Learned estimates of DFT results for possibly hypothetical materials (not simulated directly)

Calculations on H in an interstitial position in Mg3Cd3Te3Se2S (P3m1) with an ML model of the study of a defect (r2SCAN, against HSE06's band edges) (remark: further charges may be stable) yield an energy of formation of the defect with the Fermi energy at the gap centre, in the growth limit that favours it of 1.63 eV. Calculations on crystalline MoNbN2 on amorphous Al2O3 with ML-r2SCAN meta-GGA (remark: a learned potential made the glass) yield an ideal work of separation with unrelaxed surfaces of 1.61 J m⁻². Calculations on the ScZn/ZnSe(001) interface with ML-r2SCAN with HSE06 band edges (remark: this method failed a lab check) yield an electron Schottky barrier of 0.72 eV. With ML-r2SCAN meta-GGA, we obtain for LiSi8Tc2Ni6O8 (P-4m2) a shear modulus of 65 GPa. With ML-r2SCAN meta-GGA, we obtain for H2AgGa2 (R-3m) a room-temperature resistivity of 12.7 uOhm cm. Calculations on the VP(10-10)/cubic ZnS(110) interface with ML-r2SCAN+rVV10 (remark: this method failed a lab check) yield a W_sep of 0.68 J m⁻². With ML-r2SCAN+rVV10, we obtain for Y2SbTePdS2 (Cmcm) a shear modulus of 32.7 GPa. With ML-r2SCAN+rVV10, we obtain for an Os(0001)/TaSi2(11−21) stack (remark: this method failed a lab check) a W_sep of 4.90 J m⁻². With ML-r2SCAN meta-GGA, we obtain for the (01-12) surface plane of GaLaO3 (P3_121) an ionization energy of 6.02 eV. Calculations on the Ag host with Tl solute at T = 600 K with ML-r2SCAN meta-GGA yield a GB segregation free energy of -0.24 eV. With ML-r2SCAN+rVV10, we obtain for CsK5In2Sb2As2 (Ibam) (temperature: 300) an isotopically pure average lattice thermal conductivity at 300 K (r2SCAN, BTE) of 0.53 W/(m·K). Calculations on YOF(0001) with a BAs(110) overlayer with ML-r2SCAN+rVV10 with HSE06 band edges yield a valence band offset Ev(BAs) − Ev(YOF) of 3.51 eV. With ML-r2SCAN meta-GGA, we obtain for Mg5(BO3)3F (Cm) an effective mass of holes of 6.2 m0. Calculations on a neutral Ag vacancy defect in AgSi3S6 (P6_322) (Ag-rich) with ML-r2SCAN meta-GGA yield an E_f of 0.68 eV. With ML-r2SCAN meta-GGA, we obtain for a crystalline W3ZrN4/amorphous HfO2 gate stack, interfacial oxygen 4.5 nm⁻² (remark: a learned potential made the glass) an ideal work of separation with unrelaxed surfaces of 4.44 J m⁻². Calculations on Si4Ni3Ge2Mo3Os6 (Fmmm) with ML-r2SCAN meta-GGA yield a plasma energy ħω_p of 2.59 eV. With ML-HSE06 with spin–orbit coupling, we obtain for the AlP/Al0.9375Ga0.0625As heterojunction, coherently strained to (001)-oriented GaAs (remark: this method failed a lab check) a conduction band offset Ec(Al0.9375Ga0.0625As) − Ec(AlP) of 0.48 eV. Calculations on C12H32S2Si4 (P-1) with ML-r2SCAN+rVV10 yield an effective mass of holes of 8.0 m0. With ML-r2SCAN meta-GGA, we obtain for HfNiIr2 (P4/mmm) an estimated electronic band gap of 0.00 eV. Calculations on Sr5W2C7 (P-1) with ML-r2SCAN meta-GGA yield a high-frequency relative permittivity of 8.2. With ML-r2SCAN meta-GGA, we obtain for Sr3Lu4 (Cmcm) a plasma energy ħω_p of 1.66 eV. With an ML model of a learned potential, we obtain for amorphous Sr76Sc13Si11 oxide a volumetric mass density of 4.14 g/cm^3. Calculations on RbTaNb2O8 (Cmcm) with ML-HSE06 hybrid DFT yield an estimated electronic band gap of 4.25 eV. Calculations on ZrGe2 on GaSb(001) with ML-r2SCAN meta-GGA yield an interfacial energy σ of 0.49 J m⁻². Calculations on amorphous Si12Sb15Se73 (at.%) with an ML model of a learned potential yield a volumetric mass density of 4.23 g/cm^3. With ML-r2SCAN+rVV10, we obtain for amorphous (ZnO)0.55(SiO2)0.32(WO3)0.13 (remark: a learned potential made the glass) an energy of formation from the elements of -2.23 eV/atom. Calculations on SrCuP4O12 (Pm) with ML-HSE06, on the structure from r2SCAN yield a high-frequency dielectric constant (HSE06) of 2.51. With ML-r2SCAN meta-GGA, we obtain for Ba7ZrRu7O23 (Pm-3m) (remark: without LO-TO splitting) a maximum zone-center phonon frequency (no LO-TO splitting) of 688 cm⁻¹. Calculations on Hg0.6875Cd0.3125Te/Zn0.25Mg0.75Te on CdTe(001) with ML-HSE06 with spin–orbit coupling (remark: this method failed a lab check) yield a conduction band offset Ec(Zn0.25Mg0.75Te) − Ec(Hg0.6875Cd0.3125Te) of 1.59 eV. Calculations on Rb2CrSe3 (C2/m) with ML-HSE06 hybrid DFT yield a high-frequency relative permittivity of 4.66. With ML-r2SCAN with HSE06 band edges, we obtain for In on the Al site in MgAl4In8O19 (P2_1/c) (remark: further charges may be stable) a (+1/0) level relative to the valence band maximum of 0.64 eV. Calculations on amorphous Si68Sc26Ta6 oxynitride with 24% N with an ML model of a learned potential yield a volumetric mass density of 3.18 g/cm^3.